P-3m1 Nd2O3(0001) on R-3 MgPSe3(0001) was studied in ML-r2SCAN+rVV10 (remark: this method failed a lab check), where its W_sep equals 0.33 J/m2.